Machine-learning estimates, not calculations

orthorhombic ruthenium diboride (110)/cubic strontium titanate (100) was studied in surrogate r²SCAN+rVV10 (remark: this method failed a lab check: work of separation), where its work of separation equals 1.6 J/m².
Within surrogate r²SCAN+rVV10, cubic iridium(111)/orthorhombic palladium monosilicide (101) is found to have a work of separation of 3.8 J/m².
cubic zinc selenide (110)/hexagonal lanthanum fluoride selenide (10-10) was studied in surrogate r²SCAN+rVV10, where its work of separation equals 0.3 J/m².
P63/mmc BN(0001) on P-3m1 CaCd2As2(0001) was studied in surrogate r²SCAN+rVV10, where its work of separation equals 0.3 J/m².
Within surrogate r²SCAN+rVV10, cubic LaCd(100)/cubic cobalt monosilicide (100) is found to have a work of separation of 3.1 J/m².
Within surrogate r²SCAN+rVV10, cubic rhodium silicide (110)/cubic gallium phosphide (110) (remark: this method failed a lab check: work of separation) is found to have a work of separation of 1.4 J/m².
Within surrogate r²SCAN+rVV10, trigonal tellurium(10-10)/hexagonal molybdenum diselenide (0001) is found to have a work of separation of 0.3 J/m².
Within surrogate r²SCAN+rVV10, P63/mmc PtSn(10-10) on Aem2 Bi2TeO5(100) (remark: this method failed a lab check: work of separation) is found to have a work of separation of 0.5 J/m².